Surrogate-model predictions

Compound  Theory  Remark  Work of separation [J/m²]
La(001)/Sr2TiO4(001) interface  ML-estimated r²SCAN+rVV10  this method failed a lab check: a work of adhesion's change between two substrates  1.17
cubic Mo3Si(110) on top of rhombohedral AgInO2(01-12)  ML-estimated r²SCAN+rVV10  this method failed a lab check: work of separation  2.71
Al(001)/MgCO3(10−14) interface  ML-estimated r²SCAN+rVV10  this method failed a lab check: a work of adhesion's change between two substrates  0.34
body-centered cubic K(110) on top of C49 ZrSi2(001)  ML-estimated r²SCAN+rVV10  -  0.83
tetragonal CuInSe2(103) on top of tetragonal AlInP2(100) [zincblende (110)]  ML-estimated r²SCAN+rVV10  -  0.96
V(110)/WB(112) interface  ML-estimated r²SCAN+rVV10  this method has passed no lab check, and failed one on pairs that react  5.48
α-Al(100) on top of rhombohedral ZnTiO3(0001)  ML-estimated r²SCAN+rVV10  this method failed a lab check: work of separation  1.14
Fm-3m Al(111) on R-3 ZnTiO3(0001)  ML-estimated r²SCAN+rVV10  this method failed a lab check: work of separation  1.18
Sr(111) on La2O3(0001) (A-type sesquioxide structure)  ML-estimated r²SCAN+rVV10  this method failed a lab check: a work of adhesion's change between two substrates  0.71
Li(110) on TiO2(100) (rutile structure)  ML-estimated r²SCAN+rVV10  this method failed a lab check: a work of adhesion's change between two substrates  1.81
hexagonal AuSn(10-10) on top of rhombohedral Ca2AsI(0001)  ML-estimated r²SCAN+rVV10  this method failed a lab check: work of separation  0.23
cubic LuMg(100) on top of monoclinic Al2Ge2O7(100)  ML-estimated r²SCAN+rVV10  this method failed a lab check: work of separation  4.1